Estimated by a model fitted to DFT

ML-predicted HSE06 gives Ga on W's site next to Ga on W's site in 2H-WSe2 (P63/mmc) (remark: shallow levels aren't counted) a charge-state transition level (2-/-) referenced to the VBM of 0.65 eV.
ML-estimated HSE06 predicts that the C–Si complex (Cᵢ–Si(O)) in alpha-quartz GeO₂ (remark: shallow levels aren't counted) has a charge-state transition level (0/+) referenced to the VBM of 3.52 eV.
ML-predicted HSE06 gives the Zr–Se complex (Zr(Si)–Se(O)) in α-quartz O₂Si (P3₂21) (remark: shallow levels aren't counted) a charge-state transition level (2+/3+) referenced to the VBM of 0.7 eV.
ML-predicted HSE06 gives the N–F complex (N(Te)–F(Te)) in sphalerite TeZn (remark: shallow levels aren't counted) a charge-state transition level (2-/0) referenced to the VBM of 1.83 eV.